WNi2 intermetallic in Pnma, (102) face / ML-DFT-r2SCAN / CO adsorption energy using the regularized-restored SCAN (r²SCAN) functional: -2.21 eV
MnSb3Se6 in R3, Se migration by the vacancy mechanism, path: the easiest / ML-r2SCAN on a learned potential's paths / barrier height for migration: 0.65 eV
As2MgTe4 in R-3m, temperature: 300 / ML-r2SCAN+rVV10 / isotropic average of the lattice thermal conductivity tensor at 300 K without isotopic disorder (phonon Boltzmann equation, r2SCAN meta-GGA): 1.49 W/m-K
SrLaAg3 in Cmcm, (130) surface / ML-DFT-r2SCAN / surface energy σ: 0.68 J m⁻²